Surrogate-model predictions.

With ML-r²SCAN, we obtain for Co$_4$MoZn$_5$ (P4/mmm, no. 123) a degree of spin polarisation at the Fermi energy of -10 %.